Surrogate-model predictions

1. α-CaF2, Cd substitutional on Ca adjacent to a F self-interstitial (Cd_{Ca}–F_{i}): ML-estimated HSE06 (remark: shallow levels aren't counted) (0/+1) charge transition level above the VBM 1.29 eV
2. monoclinic HfO2 (P21/c), C on Hf's site next to W on Hf's site: estimated HSE06 (remark: shallow levels aren't counted) (-4/-3) charge transition level below the CBM 0.73 eV
3. wurtzite ZnO (P63mc, hexagonal), Sn substitutional on Zn adjacent to an interstitial Be atom (Sn_{Zn}–Be_{i}): ML-HSE06 binding energy of the complex (energy released on pairing) for (Sn_{Zn}-Be_{i})^+4 from Sn_{Zn}^+2 + Be_{i}^+2 -1.81 eV
4. sapphire (Al2O3), I substitutional on O adjacent to a Zr substitutional on Al (IO–ZrAl): estimated HSE06 (remark: shallow levels aren't counted) (+3/+4) charge transition level above the VBM 0.17 eV